Estimates for ideal, clean interfaces

[ML-estimated r2SCAN+rVV10] tetragonal Cs₂HgO₂(110)/orthorhombic LiC(101) stack: work of interfacial separation = 0.74 J/m²
[ML-estimated r2SCAN+rVV10] Fm-3m PtSn2(110) on Fm-3m TaC(100): work of interfacial separation = 1.33 J/m²
[ML-estimated r2SCAN+rVV10] cubic ScPtSb(110)/cubic GaSb(110) stack: work of interfacial separation = 1.87 J/m²
[ML-estimated r2SCAN+rVV10] I41/amd YSi2(103) on Im-3m Fe(110): work of interfacial separation = 3.47 J/m²
[ML-estimated r2SCAN+rVV10] tetragonal NbP(001)/hexagonal Co(101̄1) stack: work of interfacial separation = 4.36 J/m²
[ML-estimated r2SCAN+rVV10] monoclinic Ta₆S(001)/cubic LaNi₂(110) stack: work of interfacial separation = 3.85 J/m²
[ML-estimated r2SCAN+rVV10] pyrochlore Bi₂Ru₂O₇(111)/trigonal BaMg₂P₂(0001) stack (remark: this method failed a lab check: work of separation): work of interfacial separation = 1.9 J/m²
[ML-estimated r2SCAN+rVV10] cubic ZrB₁₂(100)/tetragonal BaO₂(001) stack (remark: this method failed a lab check: work of separation): work of interfacial separation = 4.26 J/m²
[ML-estimated r2SCAN+rVV10] MgCu2-type NdPt₂(100)/cubic BaSe(100) stack (remark: this method failed a lab check: work of separation): work of interfacial separation = 1.11 J/m²
[ML-estimated r2SCAN+rVV10] Pbam Y4C5(010) on P63/mmc PtSn(10-11): work of interfacial separation = 2.97 J/m²
[ML-estimated r2SCAN+rVV10] tetragonal Sn(100)/hexagonal Nb₃S₄(101̄0) stack: work of interfacial separation = 1.46 J/m²
[ML-estimated r2SCAN+rVV10] α-Ti₃AlC₂(0001)/orthorhombic Zn₂SnO₄(101) [spinel (111)] stack (remark: this method failed a lab check: work of separation): work of interfacial separation = 3.23 J/m²
[ML-estimated r2SCAN+rVV10] cubic AlAs(100)/scheelite-type SrZnF₄(001) stack: work of interfacial separation = 1.71 J/m²
[ML-estimated r2SCAN+rVV10] MgCu2-type YPt₂(111)/cubic SrHg(100) stack: work of interfacial separation = 2.43 J/m²
[ML-estimated r2SCAN+rVV10] Rh(111) deposited on FeSi-structured CoSi(110) (remark: this method has passed no lab check, and failed one on pairs that react): work of separation (WoS) = 4.18 J/m²
[ML-estimated r2SCAN+rVV10] tetragonal TaMoN(001)/cubic Cu₃Au(100) stack: work of interfacial separation = 2.04 J/m²
[ML-estimated r2SCAN+rVV10] orthorhombic NaAlF₄(010)/tetragonal CuAlS₂(110) stack: work of interfacial separation = 0.45 J/m²
[ML-estimated r2SCAN+rVV10] Pm-3m PdCu3(111) on Fm-3m NaI(100) (remark: this method failed a lab check: work of separation): work of interfacial separation = 0.65 J/m²
[ML-estimated r2SCAN+rVV10] P21/m HfTe3(001) on Fm-3m PbS(100) (remark: this method failed a lab check: work of separation): work of interfacial separation = 0.39 J/m²
[ML-estimated r2SCAN+rVV10] tetragonal Sm₂O₂Te(103)/rhombohedral TlBiTe₂(0001) stack: work of interfacial separation = 0.34 J/m²
[ML-estimated r2SCAN+rVV10] 3C-Ag(111)/hexagonal CaIn₂P₂(0001) stack (remark: this method failed a lab check: work of separation): work of interfacial separation = 1.97 J/m²
[ML-estimated r2SCAN+rVV10] Cmc21 Si2N2O(110) on R-3 ZnTiO3(10-14): work of interfacial separation = 1.73 J/m²
[ML-estimated r2SCAN+rVV10] hexagonal NbSe₂(0001)/6H SiC(0001)B stack (remark: this method failed a lab check: work of separation): work of interfacial separation = 1.09 J/m²
[ML-estimated r2SCAN+rVV10] cubic Mg₂Sn(110)/cubic Tl₂PtCl₆(100) stack: work of interfacial separation = 0.78 J/m²
[ML-estimated r2SCAN+rVV10] tetragonal Nb₃Si₂(100)/tetragonal Zr₉S₂(001) stack: work of interfacial separation = 3.87 J/m²
[ML-estimated r2SCAN+rVV10] P-3m1 ZrTe2(0001) on Cmcm YGe3(001): work of interfacial separation = 0.63 J/m²
[ML-estimated r2SCAN+rVV10] I-4 Zr3Te(101) on Fm-3m YH2(111): work of interfacial separation = 1.45 J/m²
[ML-estimated r2SCAN+rVV10] tetragonal InGaSb₂(100) [zincblende (110)]/rhombohedral KNdS₂(101̄4) stack: work of interfacial separation = 0.41 J/m²
[ML-estimated r2SCAN+rVV10] Os(0001) deposited on Ti-terminated 211 MAX-structured Ti₂SC(0001) (remark: this method has passed no lab check, and failed one on pairs that react): work of separation (WoS) = 5.65 J/m²
[ML-estimated r2SCAN+rVV10] cubic KMnF₃(100)/cubic CdS(100) stack: work of interfacial separation = 0.91 J/m²
[ML-estimated r2SCAN+rVV10] P63/mmc Ti2AlN(0001) on R-3m Ca2Pt3O8(0001) (remark: this method failed a lab check: work of separation): work of interfacial separation = 6.42 J/m²
[ML-estimated r2SCAN+rVV10] Fm-3m La(111) on Pm-3m FeNi3(111): work of interfacial separation = 3.53 J/m²